Within ML-r2SCANh, Rb5Na35Si7SnO32 (P63) is found to have an estimated band-gap energy of 2.30 eV. Within ML-r²SCAN, Ca5In3 (I4/mcm) is found to have an estimated band-gap energy of 0.00 eV. Within ML-r²SCAN, YCo9Sn2 (P4/mbm) is found to have an estimated band-gap energy of 0.00 eV. Within ML-r²SCAN, Cu3RhSn3 (Cmce) is found to have an estimated band-gap energy of 0.00 eV.